# Neural-network predictions for materials that may not exist (not first-principles results)

* LiSrPd2As2 (P-3m1), (01-12) surface: ML-RPBE adsorption energy of COOH by RPBE -0.7 eV
* orthorhombic Yb₅Pt₂S₁₂(001) slab (No. 59): an ML model of the study of adsorption in HSE06 (starting from r2SCAN's structures) adsorption energy of H by HSE06 -0.6 eV
* orthorhombic Ta₃Nb₂Si₁₂W(100) slab (No. 22): ML-DFT-r2SCAN adsorption energy of N by r2SCAN -1.4 eV
* orthorhombic Ta₂Cu₃BiTe₉(010) slab (No. 25): ML-RPBE adsorption energy of O by RPBE 1.3 eV
* orthorhombic platinum monogermanide(011) slab (No. 62): ML-RPBE adsorption energy of O by RPBE 1.1 eV
* monoclinic AgHGe₂O₂(102̄) slab (No. 14): an ML model of the study of adsorption in HSE06 (starting from r2SCAN+rVV10's structures) adsorption energy of CO by HSE06 -0.2 eV
* orthorhombic RaWO₄(101) slab (No. 57): an ML model of the study of adsorption in HSE06+D4 (starting from r2SCAN's structures) adsorption energy of CO by HSE06+D4 -0.4 eV
* LiW3Se6 (I41/amd), (110) surface: ML-RPBE adsorption energy of H by RPBE 0.0 eV
* tetragonal Ti₄Co₅(110) slab (No. 139): ML-DFT-r2SCAN adsorption energy of H by r2SCAN -1.0 eV
* SrCu3Al2 (Pnma), (100) surface: ML-DFT-r2SCAN adsorption energy of S by r2SCAN -2.8 eV
* cubic Mo₄Ga₂C(211) slab (No. 227): an ML model of the study of adsorption in HSE06 (starting from r2SCAN's structures) adsorption energy of O by HSE06 -1.5 eV
* Fe2TaIn4 (C2/m), (001) surface: ML-RPBE adsorption energy of H by RPBE -0.2 eV